1. SiGeS2O2 [No. 5]: ML-r2SCAN r2SCAN-BTE orientationally averaged lattice thermal conductivity at room temperature in the isotopically pure limit 9.0 W/mK
2. AlSiCAs [No. 156], temperature: 300: ML-r2SCAN r2SCAN-BTE orientationally averaged lattice thermal conductivity at room temperature in the isotopically pure limit 141 W/mK